Compound & Theory & Remark & Work of separation W$_{sep}$ [J/m^2] \\
\hline
Sn(100) deposited on PbF$_{2}$(111) & ML-r2SCAN+rVV10 & this method failed a lab check & 0.38 \\
NiAl(110) on Ta2C(0001) (anti-CdI2 structure) & ML-r2SCAN+rVV10 & this method failed a lab check & 4.47 \\
Cd(0001) deposited on CaF$_{2}$(111) & ML-r2SCAN+rVV10 & this method failed a lab check & 0.32 \\
Rh(001) deposited on Sb$_{2}$O$_{3}$(100) & ML-r2SCAN+rVV10 & this method failed a lab check & 1.16 \\